Estimates for ideal, clean interfaces

Nb3Pt(111) on a Cs2PtCl6(111) substrate
functional: ML-r2SCAN+rVV10
remark: this method failed a lab check: work of separation
work of interfacial separation: 1.69 J/m2

Co2MnSi(110) on an YCrO3(001) substrate
functional: ML-r2SCAN+rVV10
remark: this method failed a lab check: work of separation
work of interfacial separation: 1.8 J/m2